ML estimates for known or invented materials

Compound  Functional  n-type SBH [eV]
Ni(111) on Ta2O5(110) (B-type pentoxide structure)  ML-r2SCAN+rVV10 with HSE06 band edges  1.87